Within an ML model of the study of adsorption in HSE06 (starting from r2SCAN's structures), the (111) facet of Pd3Fe in No. 221 is found to have an adsorption energy of F by HSE06 of -0.2 eV.

Within ML-r2SCAN+U, Cu2NiWO6 in Pmm2 is found to have a bulk modulus of 143 GPa.

CuAu (101) on SrO (110) was studied in ML-r2SCAN+rVV10 with HSE06 band edges, where its electron barrier equals 2.1 eV.

Within ML-HSE06, W on the Ta site (WTa) in TaRbO3 in No. 12 (remark: further charges may be stable) is found to have a transition level above valence band (0/-1) of 4.8 eV.

Within ML-r2SCAN+rVV10 with HSE06 band edges, In (101) on Al2SiO5 (001) is found to have an electron barrier of 3.1 eV.

Within ML-r2SCAN, the (101) surface of ZnWO3 in Pnma is found to have a surface energy of 1.1 J/m2.

Li3Ta4Nb8Ag9O36 in Pnma was studied in ML-r2SCAN, where its hole mass equals 7 m_e.

Within ML-r2SCAN+rVV10, PdMgS3 in No. 163 is found to have a shear modulus of 32 GPa.